BrCdO2Sb [P21/m] by ML-r2SCAN+rVV10 and r2SCAN => hole polaron binding 122 meV
Ti7Nb4ZnIn7Rh7 [C2/m] by ML-DFT-r2SCAN => elastic constant (C33) 239 GPa